Rough figures, taken from calculations and perturbed at random.

If you need the Schottky barrier Φn for NbIr₃ on top of ZnO (000-1) (remark: this method failed its lab check), approximate r²SCAN with HSE06 band edges gives 0.94 eV.
In the case of Be₅Au on top of 4H-SiC (000-1) (remark: this method failed its lab check), the Schottky barrier Φn from approximate r²SCAN with HSE06 band edges is 2.2 eV.
The approximate r²SCAN with hybrid band edges number for the conduction-band offset (Sm₁O₀.₉₁N₀.₃₉ minus InGaAs₂) of the amorphous SmO₀.₉₁N₀.₃₉/InGaAs₂ insulator-semiconductor interface (remark: a learned potential made the glass; this method failed its lab check; 4f levels left out) is 1.76 eV.
Method: approximate r²SCAN with HSE06 band edges; property: Schottky barrier Φn; structure: YSi on top of Si (001), with Se segregated at the interface (remark: this method failed its lab check); value: about -0.21 eV.
Question: For Mg on ZnTe(110) (remark: this method failed a lab check: a barrier's change between two contacts on one III–V crystal; this method failed a lab check: a barrier's change between two nitrides or other such compounds on Si or Ge), what is the Schottky barrier Φn in approximate r²SCAN with HSE06 band edges? Answer: about 0.6 eV.
The approximate r²SCAN with hybrid band edges result for the conduction-band offset (Hf₀.₉Zn₀.₁O₁.₁₆N₀.₅ minus 4H-SiC) of the amorphous Hf₀.₉Zn₀.₁O₁.₁₆N₀.₅/4H-SiC insulator-semiconductor interface (remark: a learned potential made the glass; this method failed a lab check: barrier for electrons) is 0.05 eV.
For the Schottky barrier Φn of TaNi₂Ga on top of SiGe (110) (remark: this method failed its lab check), approximate r²SCAN with HSE06 band edges yields about 0.96 eV.
In the approximate r²SCAN+rVV10 with HSE06 band edges description of W (110) on a β-YF3-structured YF₃ (001) substrate, the Schottky barrier Φn is about 3.98 eV.
If approximate r²SCAN with HSE06 band edges is used for Nb₃Au on top of 6H-SiC (0001) (remark: this method failed its lab check), the resulting Schottky barrier Φn is 0.76 eV.
This section concerns ScPt₃ on top of AlN (0001) (remark: this method failed its lab check), whose Schottky barrier Φn in approximate r²SCAN with HSE06 band edges is about 2.95 eV.
Evaluating the Schottky barrier Φn for ZnAs (001) contacted by Sn (110) (remark: this method failed a lab check: a barrier's change between two metals on one substrate) with approximate r²SCAN+rVV10 with HSE06 band edges gives about 0.9 eV.
With the approximate r²SCAN+rVV10 with HSE06 band edges functional, the Schottky barrier Φn for PbZrO₃ (001) contacted by ZrSi₂ (010) (remark: this method failed a lab check: a barrier's change between two metals on one substrate) works out to about 0.39 eV.
The approximate r²SCAN with hybrid band edges conduction-band offset (Y₀.₉La₀.₁O₁.₂₉N₀.₁₄ minus SiGe) for amorphous Y0.9La0.1O1.29N0.14 on SiGe (remark: a learned potential made the glass; this method failed its lab check) is about 2.02 eV.
At the approximate r²SCAN with hybrid band edges level, the conduction-band offset (Nb₀.₇Al₀.₃O₂.₂ minus GaN) for the amorphous Nb₀.₇Al₀.₃O₂.₂/GaN insulator-semiconductor interface (remark: a learned potential made the glass; this method failed a lab check: barrier for electrons) is 1.11 eV.
Turning to Cr on top of ZnO (10-10) (remark: this method failed its lab check), the approximate r²SCAN with HSE06 band edges Schottky barrier Φn amounts to about 0.3 eV.
With the approximate r²SCAN with HSE06 band edges functional, the Schottky barrier Φn for RuAl on CdSe(000-1) (remark: this method failed a lab check: a barrier's change between two contacts on one III–V crystal; this method failed a lab check: a barrier's change between two nitrides or other such compounds on Si or Ge) works out to -0.1 eV.
The approximate r²SCAN+rVV10 with HSE06 band edges result for the Schottky barrier Φn of AgInS₂ (110) contacted by CuAu (001) (remark: this method failed a lab check: a barrier's change between two metals on one substrate) is about 0.1 eV.
The approximate r²SCAN with HSE06 band edges functional places the Schottky barrier Φn for Pt3Ga on AlN(0001) (remark: this method failed its lab check) at 3.50 eV.
